Machine-learning estimates, not calculations

crystal  functional  remark  result
Ti₂InN(0001)/zirconium pentatelluride (010)  estimated r²SCAN+rVV10  -  ideal work of separation (W_sep) 2.23 J/m^2
zirconium monosulfide (001)/Rb₂PtS₂(001)  estimated r²SCAN+rVV10  this method failed a lab check: work of separation  ideal work of separation (W_sep) 0.3 J/m^2
Fm-3m TaN(100) on P4/mmm TaRu(110)  estimated r²SCAN+rVV10  -  ideal work of separation (W_sep) 3.73 J/m^2
nickel(111) on dimolybdenum carbide (111) (ζ-Fe2N structure)  estimated r²SCAN+rVV10  this method has passed no lab check, and failed one on pairs that react  separation work 3.59 J/m^2